Learned estimates of DFT results.

| compound | space group | system | functional | remark | result |
|---|---|---|---|---|---|
| a-Al2O3 with a Nb3Be metal gate | - | - | ML-DFT-r2SCAN | a learned potential made the glass | unrelaxed interfacial separation energy per unit area 2.78 J m⁻² |
| Y2Pd4Al3 | Cmce | (110) surface | ML-DFT-r2SCAN | - | E_surf 1.45 J m⁻² |
| orthorhombic BiTeSe | Pbca, orthorhombic | - | ML-DFT-r2SCAN | - | static ε_r 48.7 |
| monoclinic Ba3CrMoO8 | Cc, monoclinic | - | ML-r2SCAN+U and HSE06 | - | static ε_r 19.3 |